Cs₂HgSiO₄ (Fdd2, orthorhombic)
functional: ML-r²SCAN
bulk modulus: 36.7 GPa

TaC(100)–ML Bi₂Te₃ interface
functional: ML-r2SCAN+rVV10
unrelaxed work of separation: 0.67 J/m²

glassy 82.4ZrO₂-17.6Ga₂O₃ (mol%)
functional: ML-r²SCAN
remark: a learned potential made the glass
static dielectric constant: 20.1

CoSi₂(110)–ML PdSe₂ interface
functional: ML-r2SCAN+rVV10
unrelaxed work of separation: 2.53 J/m²

C₁₂H₁₇NO₂S₄ (P1̄, triclinic)
functional: ML-HSE
estimated band gap: 3.11 eV

glassy Ga₇Se₉₃
functional: ML-r2SCAN+D3
remark: a learned potential made the glass
estimated gap without tail states: 1.47 eV

Mg₄Pb₂S₅Cl₁₀ (P3̄, trigonal)
functional: ML-r2SCAN+rVV10
shear modulus: 11.5 GPa

CH6BrN2LiO2 (Pmn21)
functional: ML-r2SCAN+rVV10
hole mass: 4.9 m_e

K6OSe2 (P-3m1)
functional: ML-r2SCAN+rVV10
mean electron effective mass: 0.35 electron masses

Zn₃BeTe₄ (P4̄3m, cubic), Li_Be center
functional: ML-HSE
remark: further charges may be stable
transition level above valence band (0/-1): 0.08 eV

Y9Co4Al3 (P4/mmm), neutral Y vacancy, Y-rich
functional: ML-r²SCAN
formation energy: 1.38 eV

KInSiSe₂S (C2/m, monoclinic)
functional: ML-r2SCAN and r2SCAN+rVV10
static dielectric constant: 15.2

KLaTe₂(0001) (R3̄m)/HfO₂(111) (P2₁/c) stack
functional: ML-r2SCAN+rVV10
remark: this method failed a lab check
work of separation: 0.25 J/m²

Co(BF4)F (C2/c), (100) surface
functional: ML-r2SCAN+U
surface energy: 0.27 J/m²

Be₈Al₆Ni₅Mo₅Pd₂ (I4mm, tetragonal)
functional: ML-r²SCAN
shear modulus: 105 GPa

RbTlVF6 (P21/c)
functional: ML-r²SCAN
formation energy: -2.95 eV per atom

FeSi₃ (P4₂/mnm, tetragonal)
functional: ML-r²SCAN
remark: without LO-TO splitting
highest zone-center phonon frequency: 498 cm⁻¹

AuAlS2 (C2/c), (001) surface
functional: ML-r2SCAN+rVV10
surface energy: 0.44 J/m²

BaAc₉ON₈H (P4/m, tetragonal)
functional: ML-HSE
estimated band gap: 0.00 eV

Sr₃CaCo₄Ge₂As₆ (Pca2₁, orthorhombic)
functional: ML-r²SCAN
resistivity at 300 K: 66 μΩ cm

Y₂Ag₂Te₁₆Pd₈Ru (P1, triclinic)
functional: ML-r²SCAN
plasma frequency: 1.93 eV

glassy Ga₁₀Ge₃₃Si₅Te₅₂
functional: ML-r2SCAN+D3
remark: a learned potential made the glass
estimated gap without tail states: 1.07 eV

glassy 28.6Al₂O₃-40SrO-14.3Ta₂O₅-17.1SiO₂ (mol%)
functional: an ML model of a learned potential
density: 4.47 g/cm³

MgSb₂O₆(110) (P4₂/mnm, tetragonal)
functional: ML-r²SCAN
surface energy: 1.37 J/m²

glassy Sb₁₄Te₁₄S₇₂
functional: ML-r2SCAN+D3
remark: a learned potential made the glass
formation energy: 0.01 eV/atom

Ti₆O(0001) (P3̄1c) on KO(111) (Cmce)
functional: ML-r2SCAN+rVV10 with HSE06 band edges
remark: this method failed a lab check
electron barrier: 2.73 eV

Cs₃Rb₃I₂O₁₀ (P222₁, orthorhombic)
functional: ML-r2SCAN+U and HSE06
static dielectric constant: 7.8

RuAl(110)–ML Bi₂Se₃ interface
functional: ML-r2SCAN+rVV10 with HSE06 band edges
remark: this method failed a lab check
electron barrier: -0.51 eV

Ni(111)–ML h-BN interface
functional: ML-r2SCAN+rVV10
unrelaxed work of separation: 0.79 J/m²

A15 Mo, Mo vacancy (Vac_Mo) diffusion, path: the easiest
functional: ML-r2SCAN on a learned potential's paths
migration barrier: 1.08 eV

β-Al₀.₇₅In₀.₅Ga₀.₇₅O₃/β-(In₀.₁₂₅Ga₀.₈₇₅)₂O₃ interface on a (2̄01) β-Al₀.₅In₀.₂₅Ga₁.₂₅O₃ substrate
functional: an ML model of a dielectric-dependent hybrid+SOC
remark: this method failed a lab check
hole barrier from the first layer into the second: 0.14 eV

Nb₂Fe(0001) (P6̄m2, hexagonal)
functional: an ML model of the study of adsorption in HSE06 (starting from r2SCAN+rVV10's structures)
adsorption energy of H by HSE06: -1.03 eV